At the ML-r²SCAN level, the (100) surface plane of Na$_{2}$CdO$_{2}$ in P2$_{1}$/c shows a specific surface energy of 0.64 J m⁻².
According to ML-HSE06, LiTlCeBr$_{6}$ in P$\bar{3}$1c has an estimated band gap of 1.65 eV.